Estimates, from a fitted model

For each compound: ML-estimated lattice thermal conductivity κ_L [W/mK]; ML-estimated melting point [kelvin]; ML-estimated thermal conductivity [W/(m K)]; ML-estimated bulk modulus [GPa]
AlSi₂ (P6₂22, No. 180): 8.9 1002 48.6 89
FeBi2Se: 1.54 844 2.96 42.0
SrCd₂Bi₂: 1.10 878 1.27 38.8
Ge₃Ru: 3.24 1297 3.94 134
Cr₃Zn: 20.8 1595 9.7 145
SrZn₁.₈Cd₀.₂As₂: 2.51 1449 2.42 59
MgOSb₂: 3.49 1095 8.4 52
Al₂GeS₄: 3.50 1150 1.79 34.8